{"formula": "Zr5TaCo3Au3", "sg": "P41", "xc": "ML-r²SCAN", "absorptive part ε_2 of the interband dielectric function averaged from 800 to 2500 nm": 45}